melt-quenched amorphous Hf-H-N-Nb (28 at.% H, 22 at.% N and 6 at.% Nb, balance Hf, 2.345 g/cc)
functional: ML-r²SCAN
remark: a learned potential made the glass
zero-frequency dielectric constant: 16.9

ZnB2F8 (P1, #1)
functional: ML-r2SCAN+rVV10
me*: 0.77 m₀

MnSc7Br12 (R-3, #148)
functional: ML-r²SCAN
rigidity modulus: 15.8 GPa

AgRhAsO6 (P-31c)
functional: ML-r²SCAN
unscreened plasma frequency: 1.28 eV

TlAgSe(001) surface (Pnma, #62), from the bulk band edges
functional: ML-HSE06
IP: 4.31 eV

ZrGe2/CdZnTe2(110) Schottky junction
functional: ML-r²SCAN
interfacial energy γ: 0.57 J/m^2

Sb3Zr/amorphous Al2O3 stack
functional: ML-r²SCAN
remark: a learned potential made the glass
unrelaxed work of separation: 0.49 J/m^2

barium monoaluminate (P21/m, #11)
functional: ML-r²SCAN
high-frequency relative permittivity: 3.22